Machine-learning estimates, not calculations

crystal, symmetry, system, method, remark, result
alpha-aluminum oxide, R-3c, nearest-neighbor Hᵢ–Si_O pair, ML-predicted HSE06 hybrid DFT, shallow levels aren't counted, (7+/5+) transition level below the conduction band 7.15 eV
monoclinic HfO2, P21/c, N on O's site next to interstitial Cr, surrogate HSE06 hybrid DFT, shallow levels aren't counted, (3+/2+) triple donor level below the conduction band 4.1 eV